Task: estimate the ML-DFT-r2SCAN result for a neutral missing N atom in TiTaGd2N4 [R-3m] (N-rich).
Answer: defect formation enthalpy ΔH_f 3.42 eV

Q: What does ML-r2SCAN with HSE06 band edges give for Si on Ge's site in GeSi2O2 [P42/mnm] (in the growth that favours it most) (remark: further charges may be stable)?
A: The formation energy ΔE_f with the Fermi level at the center of the bandgap is 0.68 eV.